We used a machine-learned model to estimate what the named method would give for every value below; these are not calculations or measurements. Some random noise has been added.

The table lists the estimated HSE06 binding energy (positive if they attract) (between neutral defects) for the oxygen-hafnium pair (OS–HfW) in tungstenite (WS2) (P63/mmc, #194) as 0.7 eV.
[estimated HSE06] The E_b for neutral defects (positive if bound) for the complex formed by the Ru interstitial and substitutional In in α-Ge is 1.5 eV.
For reference, the estimated HSE06 binding energy of the complex for neutral pair from neutral constituents (energy released on pairing) for a nearest-neighbor Ru_Zr–H_O pair in baddeleyite (ZrO2) is 0.6 eV.
For the Pt-Mn pair (Pt_Ge–Mn_i) in zinc-blende Si0.5Ge0.5 (an ordered alloy), the estimated HSE06 E_b for neutral defects (> 0 is attractive) is 1.7 eV.
The estimated HSE06 prediction for the neutral-pair binding energy of the 1NN complex of the oxygen-on-S substitution with the oxygen adatom in single-layer MoS₂ is about 0.55 eV.
With estimated r2SCAN, the bulk-to-interface transfer energy (dopant energy at the best interface site minus that in the semiconductor) for tellurium at a site normally held by Si at the Ta₂Si/SiGe (001) interface (remark: an idealized interface) is -1.9 eV.
At the estimated r2SCAN+rVV10 level, the relaxed separation work (lower of the values for leaving the impurity on the film or on the substrate) for the Zn (0001)-on-LaScO₃ (100) interface carrying boron at 7.3 atoms per nm² (remark: this method failed a lab check: a work of adhesion's change between two substrates) is 1.0 J/m^2.
At the estimated r2SCAN level, the interfacial segregation energy for beryllium on the Ge sublattice at the interface of Gd₃Si₅ on Ge (111) (remark: an idealized interface) is -0.31 eV.
Within estimated HSE06, the stepwise interstitial binding energy for the Co_i defect trapped by a monovacancy with three B substituted in its first shell in diamond-cubic germanium (remark: all defects neutral) comes to 3.0 eV.
Estimated r2SCAN+rVV10 relaxed film-substrate work of separation for NiGe (210) coated with Cu (111), with a sheet density of 1.2e15 chlorine atoms per cm² at the boundary (remark: this method has passed no lab check, and failed one on pairs that react): 1.1 J/m^2.
As for a single Te2V defect in diamond cubic Si (Fd-3m) with the cobalt interstitial attached, the trap binding energy (last interstitial only, all species neutral, positive if trapped) with estimated HSE06 comes out at 2.7 eV.
The estimated HSE06 value of the trapping energy (energy released when the neutral cluster binds one more neutral interstitial) for fluorine at an interstitial site held at a monovacancy with three S substituted in its first shell in diamond-cubic Ge is 2.39 eV.
The binding energy (neutral defects, energy cost of separating the pair) obtained with estimated HSE06 for the Au–Zr complex (Au_i–Zr_Si) in zinc-blende SiGe (F-43m, atomically ordered alloy) is 2.4 eV.
We consider a film of Pd (111) on PtCoO₂ (112̄0) with 0.39 ML of magnesium at the interface (remark: this method has passed no lab check, and failed one on pairs that react), for which the estimated r2SCAN+rVV10 relaxed work of separation is 2.9 J/m^2.
Note that the estimated HSE06 Eb (energy released on pairing) for neutral defects for a C–vacancy defect pair (C_Sc–V_Sc) in C-type Sc2O3 is about 4.6 eV.
Checked the estimated r2SCAN+rVV10 impurity-modified work of separation for RuAl (110) deposited over 2.4e14 atoms/cm² of sulfur on ScB₂ (101̄1) (remark: this method has passed no lab check, and failed one on pairs that react) and got 2.0 J/m^2.
The estimated HSE06 data give the interstitial detachment energy (cost of moving the added interstitial far from the cluster, all species neutral) for interstitial sulfur bound to the dopant-decorated vacancy Sb4V in diamond cubic Si as 0.1 eV.
Within estimated HSE06, the interstitial trapping energy for a single molybdenum interstitial bound to the vacancy-dopant cluster SnV in diamond cubic silicon (Fd-3m, no. 227) (remark: all defects neutral) comes to 2.3 eV.
